tetragonal ScRh2PdB in P4/mmm, (112)-oriented surface
functional: ML-BEEF-vdW, on RPBE's structures
ΔE_ads of S* (DFT, BEEF-vdW): -2.23 eV

monoclinic Ga2MnTeO6 in P21/c, (010)-oriented surface
functional: ML-RPBE
DFT-RPBE adsorption energy E_ads of H: 0.19 eV

monoclinic Ga8SnO14 in C2/m, (100)-oriented surface
functional: an ML model of the study of adsorption in HSE06+D4 (starting from r²SCAN's structures)
E_ads of H2O (HSE06+D4): -0.90 eV

monoclinic LiFeW2O8 in C2/c, (111)-oriented surface
functional: ML-r²SCAN
hydrogen adsorption energy calculated with the r²SCAN functional: -0.65 eV